Estimates, from a fitted model

# ML-estimated Debye temperature [K]; ML-estimated highest phonon frequency [cm-1]
Cu3NdNi2: 334 270
Nb3Pd4P4: 325 420
AgNi2Ge: 275 240
Sm4NiRu: 178 190
Mg2DyAg9: 217 210
CuP2Ir2: 296 480